Machine-learning estimates, not calculations

h-BN, Be on the B sublattice adjacent to Ca occupying one B site; ML-predicted HSE06 (remark: shallow levels aren't counted); ε(-1/-2) above the valence band maximum 3.57 eV
monoclinic HfO2, interstitial F next to interstitial Fe; ML-estimated HSE06 (remark: shallow levels aren't counted); +2/+1 thermodynamic level (from VBM) 2.05 eV
β-Si3N4, vacancy on the N sublattice immediately neighbouring one I atom in place of a host N atom; ML-estimated HSE06 (remark: shallow levels aren't counted); ε(-2/-3) − E_V 5.32 eV
monoclinic gallia, complex of the vanadium interstitial and the Cu interstitial; ML-predicted DFT-HSE06 (remark: shallow levels aren't counted); (+/0) charge transition level above the VBM 4.04 eV
diamond cubic Si, complex of a vanadium substitutional and carbon in an interstitial position; surrogate HSE06 (remark: shallow levels aren't counted); (-/0) level relative to the valence band maximum 0.79 eV
α-quartz SiO2, extra Li atom between lattice sites as a nearest neighbour of substitutional F on the O site; ML-HSE06 (remark: shallow levels aren't counted); location of ε(+2/0) above the valence band edge 3.75 eV
wurtzite GaN, complex of a germanium atom occupying a gallium site and interstitial manganese; surrogate HSE06 (remark: shallow levels aren't counted); position of the +4/+3 level above the VBM 0.05 eV
monoclinic ZrO2 (space group P21/c), complex of a carbon atom occupying a zirconium site and strontium substituting for zirconium; ML-estimated HSE06 (remark: shallow levels aren't counted); transition level for +1/0 relative to the VBM 0.65 eV
zinc-blende GaAs (space group F-43m), Ge on the Ga site paired with a Te_As substitution; estimated HSE06 (remark: shallow levels aren't counted); +2/0 ionization level above the VBM 1.16 eV
4H-SiC, Se on C's site next to Te on Si's site; surrogate HSE06 (remark: shallow levels aren't counted); E(+2/+1) − E_VBM 2.17 eV
theta-Al2O3, zinc substituting for aluminum beside substitutional tellurium on the oxygen sublattice; ML-estimated HSE06 (remark: shallow levels aren't counted); +4/+3 level relative to the VBM 0.55 eV
zinc-blende InP, interstitial Cl next to interstitial H; ML-HSE06 (remark: shallow levels aren't counted); (+2/0) level measured from the valence band maximum 0.4 eV
hexagonal La2O3 (space group P-3m1), nearest-neighbour pair of N occupying one O site and one S atom in place of a host O atom; estimated HSE06 (remark: shallow levels aren't counted); location of ε(+5/+3) above the valence band edge 1.66 eV
zinc-blende AlAs, Cu interstitial in the first coordination shell of W on the Al sublattice; ML-HSE06 (remark: shallow levels aren't counted); transition level above valence band (+3/+2) 0.15 eV
rhombohedral LaAlO3 (space group R-3c), Ag on La's site next to interstitial Li; estimated HSE06 (remark: shallow levels aren't counted); (0/-1) level measured from the valence band maximum 0.99 eV
zinc-blende ZnS (space group F-43m), C_S-Fe_i pair; estimated HSE06 (remark: shallow levels aren't counted); energy of the +1/0 transition above the valence band top 0.74 eV
zinc-blende SiGe (space group F-43m), As in place of one Ge atom next to a Cu interstitial, an ordered alloy; ML-HSE06 (remark: shallow levels aren't counted); transition level above valence band (+2/0) 0.56 eV
rutile SnO2 (space group P42/mnm), complex of interstitial Ni and the Ga-on-Sn substitution at nearest-neighbour separation; ML-HSE06 (remark: shallow levels aren't counted); transition level above valence band (+2/+1) 0.54 eV
Hf0.5Zr0.5O2 in hafnia's polar orthorhombic form, with Hf and Zr in alternate (001) planes, Y on Hf's site next to a vacancy of Zr; estimated HSE06 (remark: shallow levels aren't counted); -2/-3 level relative to the VBM 1.91 eV
C (space group Fd-3m), Sn_C-Ni_i complex; ML-HSE06 (remark: shallow levels aren't counted); thermodynamic charge transition level (0/-1) from the valence band 4.18 eV
rutile GeO2, Ca_Ge-Ga_Ge pair; ML-HSE06 (remark: shallow levels aren't counted); ε(-1/-2) − E_V 1.44 eV
bixbyite In2O3, nearest-neighbour pair of a single F atom replacing O and the C interstitial; ML-predicted HSE06 (remark: shallow levels aren't counted); location of ε(+3/+1) above the valence band edge 1.98 eV
bixbyite Y2O3, empty O lattice site and C substituting for O side by side; ML-HSE06 (remark: shallow levels aren't counted); position of the +6/+4 level above the VBM 2.11 eV
wurtzite AlN, single As atom replacing N with Sr at a site normally held by Al as its nearest neighbour; surrogate HSE06 (remark: shallow levels aren't counted); transition level for +4/+3 relative to the VBM 0.46 eV
HfSiO4 (space group I41/amd), Be_Si-Mg_Hf pair; ML-predicted HSE06 (remark: shallow levels aren't counted); energy of the -2/-3 transition above the valence band top 2.32 eV